1. trigonal Co4GaAl3 (No. 147): ML-r2SCAN estimated band-gap energy 0.00 eV
2. monoclinic BeGeAsP (No. 9), phosphorus vacancy defect (Vac_P): ML-DD-RSH-CAM (remark: further charges may be stable) charge-state transition level (-/0) referenced to the VBM 0.92 eV
3. monoclinic Ba2ZnO3 (No. 15): ML-r2SCAN ε(0) 18.7
4. AlAsSb (Sb fraction 0.9375)/ZnSeTe (Te fraction 0.8125) heterojunction on InP(001): ML-HSE06 + SOC (remark: this method failed a lab check) Ev(AlAs0.0625Sb0.9375) - Ev(ZnSe0.1875Te0.8125) 0.56 eV